Estimates, from a fitted model

For each compound: ML-estimated bandgap [eV]; ML-estimated θ_D [K]; ML-estimated total thermal conductivity [W m⁻¹ K⁻¹]; ML-estimated bulk modulus [GPa]; ML-estimated volume per atom [Å³]
BaZnSnSe4: 2.28 189 0.85 28.7 30.2
Mo0.12W0.88S2: 2.09 265 85 57 17.74
CaZrS2.95Se0.05: 2.03 345 1.65 70 22.1
PrBi(TeS3)3: 1.25 201 0.67 30.1 25.7
Rb0.1K0.9I: 5.84 126 1.58 12.1 44.8
Ca5Si2Ti2O13: 3.57 629 2.67 151 11.26
CuAlSe1.98Te0.02: 2.65 277 2.79 74 21.6
Cs2CdSi3Se8: 2.83 159 0.57 18.4 30.5